Estimates for ideal, clean interfaces

surrogate r²SCAN+rVV10 predicts that I4/mcm W2B(001) on I-42d ZnGeAs2(100) (remark: this method failed a lab check: work of separation) has a work per unit area to separate the interface into two free surfaces of 3.21 J/m2.

surrogate r²SCAN+rVV10 gives PdGa (100) [P2₁3] on TaO₂ (110) [P4₂/mnm] a work per unit area to separate the interface into two free surfaces of 1.19 J/m2.

surrogate r²SCAN+rVV10 gives P-62m TaN(10-10) on R-3 BiI3(0001) (remark: this method failed a lab check: work of separation) a work per unit area to separate the interface into two free surfaces of 1.33 J/m2.

surrogate r²SCAN+rVV10 gives P-6m2 InSe(0001) on R-3m CuRhO2(10-14) a work per unit area to separate the interface into two free surfaces of 0.33 J/m2.